The following values are all machine-learning estimates of the named functional's results, rather than calculations or measurements. Some random noise has been added.

Note that the ML-estimated DFT-r2SCAN work of separation (relaxed, with the impurity staying on whichever surface gives the lower energy) for an overlayer of Ir(001) on RuO$_{2}$(110) (rutile type) with B at 0.55 monolayer coverage at the buried interface (remark: not checked against measurements) is 2.0 J/m².
Entry for Nb(110) on HfN(110) (rock salt type) with Zr at a dose of 1.1e15 cm^-2 where the two meet (remark: not checked against measurements): ML-estimated DFT-r2SCAN relaxed adhesion energy (work per area to split the interface, minimized over which surface keeps the impurity) = about 2.8 J/m².
Within the ML-estimated DFT-r2SCAN approximation, the relaxed work of separation for the interface between Ag(001) and MoB$_{2}$(10$\bar{1}$4) (rhombohedral MoB$_{2}$ type) containing a sheet density of 4.3e14 O atoms per cm² (remark: not checked against measurements) takes the value 0.95 J/m².
Within ML-estimated r2SCAN+rVV10, the relaxed separation work (lower of the values for leaving the impurity on the film or on the substrate) for Au(111) on Si-terminated La$_{2}$SiO$_{5}$(010) (X1 oxyorthosilicate type) with 0.59 ML of Ti between them (remark: this method failed a lab check: a work of adhesion's change between two substrates) comes to 1.9 J/m².
ML-estimated r2SCAN+rVV10 | the Cu(111)/Si-terminated W$_{5}$Si$_{3}$(110) (W5Si3 type) interface after the addition of Cl at a coverage of 0.17 ML (remark: this method has passed no lab check, and failed one on pairs that react) | interfacial work of separation (both surfaces relaxed, impurity retained by the one that binds it more strongly) | 1.19 J/m²
